| Compound | Functional | Remark | Unrelaxed work of separation [J m-2] |
|---|---|---|---|
| Al3La–Al2O3 interface | ML-r²SCAN | a learned potential made the glass | 1.75 |
| crystalline Ti3AlN4–HfO2 interface, with 2 O/nm² at the interface | ML-r²SCAN | a learned potential made the glass | 3.75 |
| largely disordered CuAu on amorphous Al2O3 | ML-r²SCAN | a learned potential made the glass | 0.76 |
| crystalline Ru3Ti on amorphous ZrO2 with 2 O/nm² between them | ML-r²SCAN | a learned potential made the glass | 3.38 |
| Ta3V–SiO2 interface | ML-r²SCAN | a learned potential made the glass | 2.53 |
| Ta3Pt–HfSiO4 interface | ML-r²SCAN | a learned potential made the glass | 2.10 |
| BeTi–ZrO2 interface, with 7 O/nm² at the interface | ML-r²SCAN | a learned potential made the glass | 3.57 |
| crystalline NbZrN2–ZrO2 interface | ML-r²SCAN | a learned potential made the glass | 2.41 |
| crystalline MoN–HfO2 interface | ML-r²SCAN | a learned potential made the glass | 2.33 |
| RuW on amorphous ZrO2 with 2 O/nm² between them | ML-r²SCAN | a learned potential made the glass | 3.00 |
| crystalline Hf3WC4–SiO2 interface | ML-r²SCAN | a learned potential made the glass | 1.07 |
| Re3Ir–HfO2 interface | ML-r²SCAN | a learned potential made the glass | 2.50 |
| crystalline Zr3AlC4–Al2O3 interface, with 2 O/nm² at the interface | ML-r²SCAN | a learned potential made the glass | 3.01 |
| crystalline W3Pt–Al2O3 interface | ML-r²SCAN | a learned potential made the glass | 2.54 |
| crystalline Ru3Al–HfSiO4 interface | ML-r²SCAN | a learned potential made the glass | 1.14 |
| Pd3Sc–ZrO2 interface | ML-r²SCAN | a learned potential made the glass | 2.44 |
| crystalline WAlC2–HfO2 interface, with 7 O/nm² at the interface | ML-r²SCAN | a learned potential made the glass | 3.13 |
| Pt3Mo on amorphous HfO2 | ML-r²SCAN | a learned potential made the glass | 2.00 |
| WSn–HfSiO4 interface | ML-r²SCAN | a learned potential made the glass | 0.21 |
| Au3Ti–SiO2 interface | ML-r²SCAN | a learned potential made the glass | 0.58 |
| crystalline Mn3WN4–ZrO2 interface, with 2 O/nm² at the interface | ML-r²SCAN | a learned potential made the glass | 3.09 |
| BiOs–HfO2 interface, with 7 O/nm² at the interface | ML-r²SCAN | a learned potential made the glass | 1.78 |
| AgY–HfO2 interface | ML-r²SCAN | a learned potential made the glass | 3.17 |
| Au3Hf–HfO2 interface, with 2 O/nm² at the interface | ML-r²SCAN | a learned potential made the glass | 3.42 |
| crystalline VWN2 on amorphous ZrO2 with 2 O/nm² between them | ML-r²SCAN | a learned potential made the glass | 3.22 |
| Bi3Zr–HfSiO4 interface, with 7 O/nm² at the interface | ML-r²SCAN | a learned potential made the glass | 2.03 |
| crystalline Pd3Mo–HfO2 interface, with 2 O/nm² at the interface | ML-r²SCAN | a learned potential made the glass | 2.43 |
| MoSc–ZrO2 interface | ML-r²SCAN | a learned potential made the glass | 4.37 |
| AlCu–HfO2 interface | ML-r²SCAN | a learned potential made the glass | 1.90 |
| Pt3In on amorphous SiO2 | ML-r²SCAN | a learned potential made the glass | 0.31 |
| crystalline Zr3AlN4 on amorphous Al2O3 | ML-r²SCAN | a learned potential made the glass | 1.90 |
| crystalline MoWN2–SiO2 interface | ML-r²SCAN | a learned potential made the glass | 1.12 |